{"formula": "YGa on top of boron phosphide (110)", "xc": "ML-r2SCAN with HSE06 band edges", "remark": "this method failed a lab check", "electron barrier [eV]": 1.34}
{"formula": "CuAmOMo", "sg": "P4/nmm, no. 129", "xc": "ML-HSE06", "estimated band gap [eV]": 0.00}
{"formula": "Y5Sc5Te8As2N2", "sg": "P4/mmm", "xc": "ML-r2SCAN", "phonon-limited resistivity at 300 K [μΩ cm]": 57}
{"formula": "Mn3ZnC", "sg": "Pm-3m", "case": "Mn and Zn on each other's sites, charge: 0", "xc": "ML-r2SCAN", "energy to exchange two nearby atoms [eV]": 1.55}
{"formula": "film of indium(101) on iridium oxide (110)", "xc": "ML-r2SCAN+rVV10", "remark": "this method failed a lab check", "work of separation [J/m²]": 2.40}
{"formula": "K2LuTa5O15", "sg": "Pbam, no. 55", "xc": "ML-HSE06", "estimated band gap [eV]": 4.43}
{"formula": "MgSnSb2", "sg": "I-42d", "xc": "ML-r2SCANh", "remark": "without LO-TO splitting", "highest zone-center phonon [cm⁻¹]": 257}
{"formula": "HgBi3O(AsO4)3", "sg": "P21/m, no. 11", "xc": "ML-r2SCAN+U and HSE06", "static dielectric constant": 24.5}
{"formula": "ZnIn4P4Se", "sg": "R3m", "case": "(01-18) surface, from the bulk band edges", "xc": "ML-r2SCAN+rVV10", "ionization energy [eV]": 5.33}
{"formula": "SnO2-Ga2O3-WO3 glass (molar ratio 77:14.9:8)", "xc": "ML-r2SCAN+rVV10", "remark": "a learned potential made the glass", "density [g/cm³]": 6.35}
{"formula": "largely disordered La on amorphous ZrO2 with 2 O/nm² between them", "xc": "ML-r2SCAN", "remark": "a learned potential made the glass; this method failed a lab check", "effective work function [eV]": 3.49}
{"formula": "Mg2ZnO3", "sg": "P21/m", "xc": "ML-r2SCAN", "formation energy [eV per atom]": -2.50}